Rough figures, taken from calculations and perturbed at random.

Entry for La5Si3 on Si(111), with Ti segregated at the interface (remark: this method failed its lab check): approximate r²SCAN with HSE06 band edges Schottky barrier Φn = 0.3 eV.
With approximate r²SCAN, the change in the band offsets of Si0.75Ge0.25 relative to Si for N in place of Ge or Si at the interface of Si0.75Ge0.25 on Si(001) (1.69×10¹⁴ per cm²) (remark: another sort of site lies lower; the alloy is an ordered stand-in; a nearly equal site gives another shift) is 0.04 eV.
With approximate r²SCAN, the E_rel of an interstitial in bulk Ge vs. the main interface site for the GaAs/Ge(001) interface containing F interstitials (1.55 × 10¹⁴ atoms per square centimeter) is 0.49 eV.
This section concerns vanadium interstitial migration in rutile germanium oxide (P4_2/mnm, #136, q=+2, unpaired electrons: 3), whose migration energy (Em) parallel to [0 0 1] in approximate HSE06 is 1.51 eV.
Using approximate r²SCAN, we find that the segregation energy at the most favourable site for Ca in Ti at 500 K is about -0.66 eV.
When MoSi2-type OsAl2(001) on an orthorhombic BiF3(010) substrate is treated with approximate r²SCAN+rVV10 with HSE06 band edges, the CBM of OsAl2 relative to BiF3 is 0.2 eV.
If approximate r²SCAN is used for diffusion of aluminum-site zinc via aluminum vacancies in fcc aluminum (Fm-3m, #225), the resulting impurity-vacancy binding energy (positive for attraction) is about 0.04 eV.
The predicted activation energy of diffusion for diffusion of iridium-site copper via iridium vacancies in fcc iridium (Fm-3m, #225), using approximate r²SCAN, is about 3.6 eV.
Based on approximate r²SCAN, the energy on the substitutional site in the first atomic layer of Si relative to the main interface site for S in place of Ge or Si at the interface of Si0.5Ge0.5 on Si(111) (1.95×10¹⁴ per cm²) (remark: the alloy is an ordered stand-in) is estimated at 0.09 eV.
The E_seg (relative to bulk Si0.75Ge0.25) obtained with approximate r²SCAN for the Si0.75Ge0.25/Si(001) interface containing H interstitials (1.69 × 10¹⁴ atoms per square centimeter) (remark: the alloy is an ordered stand-in) is about 0.0 eV.
For the Si0.75Ge0.25/Si(001) interface containing O interstitials (1.69 × 10¹⁴ atoms per square centimeter) (remark: the alloy is an ordered stand-in; a nearly equal site gives another shift), the approximate r²SCAN change in the band offsets of Si0.75Ge0.25 relative to Si is 0.07 eV.
The value we adopt for the approximate r²SCAN+rVV10 work of separation of CuAu(101) on PtSi(210) (MnP structure) is about 2.68 J/m^2.
If approximate r²SCAN+rVV10 with HSE06 band edges is used for trigonal La2O3(0001) on an orthorhombic Au2O3(010) substrate, the resulting VBM of La2O3 relative to Au2O3 is about -0.37 eV.
Result for Sc replacing Al or In at the interface of In0.5Al0.5As grown on InP(001) (0.72 × 10¹⁴ atoms per square centimeter), approximate r²SCAN level, change in the band discontinuities ΔEv and ΔEc (In0.5Al0.5As minus InP): about -0.01 eV.
According to approximate r²SCAN, the energy at the top of the highest solute-atom jump for diffusion of zirconium-site chromium via zirconium vacancies in rock-salt zirconium mononitride (Fm-3m, #225) (remark: The lowest form has the vacancy as far from the guest as the definition allows, so they may repel, and be kept together only by the definition) equals about 1.86 eV.
For reference, the approximate r²SCAN+rVV10 with HSE06 band edges Schottky barrier Φn for cubic HfC(100)/rhombohedral CaPdF6(11-20) (remark: this method failed a lab check: a barrier's change between two metals on one substrate) is 0.69 eV.
